ThAc$_3$MgN$_5$ (thorium actinium magnesium nitride) in Cm / ML-DFT-r2SCAN / heat of formation -1.36 eV per atom
amorphous germanium-tellurium-sulfur (37 at.% Ge, 47 at.% Te and 16 at.% S) / ML-DFT-r2SCAN (remark: a learned potential made the glass) / total dielectric constant (electronic + ionic) 21.7
Na$_2$In$_2$S$_3$ (sodium indium sulfide) in C2/m / ML-DFT-r2SCAN (remark: without LO-TO splitting) / highest optical phonon frequency at Γ 316 cm^-1
YPt3 on 6H-SiC(000-1) / ML-DFT-r2SCAN / interface energy E$_{int}$ 0.89 J/m²
CuAu(101)/N-terminated ε-TaN-structured TaN(11$\bar{2}$1) interface / ML-r²SCAN+rVV10 (remark: this method failed a lab check) / work of separation W$_{sep}$ 2.16 J/m²
interface of Ga$_{0.9375}$Al$_{0.0625}$N with Al$_{0.9375}$In$_{0.0625}$N, coherently strained to (0001)-oriented In$_{0.0625}$Al$_{0.9375}$N / ML-HSE06 + SOC (remark: this method failed a lab check) / conduction-band edge of In$_{0.0625}$Al$_{0.9375}$N above that of Al$_{0.0625}$Ga$_{0.9375}$N 0.92 eV
AgScS2 in P-3m1, at 300 K / ML-r²SCAN+rVV10 / lattice thermal conductivity κ$_{pure}$ of isotopically pure material 1.49 W/m·K
amorphous germanium-antimony-tellurium (12 at.% Ge, 23 at.% Sb and 65 at.% Te) / ML-r²SCAN+D3 (remark: a learned potential made the glass) / E$_{form}$ 0.02 eV per atom
monolayer MoTe2 on Ta2Se / ML-r²SCAN+rVV10 with HSE06 band edges (remark: this method failed a lab check) / Schottky barrier height for electrons 0.30 eV
interface of Ga$_{0.5}$In$_{0.5}$As with Ge$_{0.125}$Si$_{0.875}$, coherently strained to (001)-oriented Si$_{0.5}$Ge$_{0.5}$ / ML-HSE06 + SOC (remark: this method failed a lab check) / conduction-band edge of Si$_{0.875}$Ge$_{0.125}$ above that of In$_{0.5}$Ga$_{0.5}$As -0.14 eV
HgBeTe2 in #33 / ML-DFT-r2SCAN / ion-clamped dielectric constant 9.1
SnS2 in Cmcm, (130) surface / ML-DFT-r2SCAN / ionization energy 6.40 eV
K$_2$AgNiBr$_6$ (potassium silver nickel bromide) in I4/m / ML-r²SCAN+U+rVV10 / heat of formation -1.05 eV per atom
Zn3V2O8 in P-1, (011) surface / ML-r²SCAN+U / surface formation energy 0.62 J/m²
Zr2ZnAl in P4/mmm, (101) surface / ML-DFT-r2SCAN / surface formation energy 1.81 J/m²
BeRh$_2$O$_4$ (beryllium rhodium oxide) in Pnma, (101) slab / ML-DFT-r2SCAN / ionization energy 4.94 eV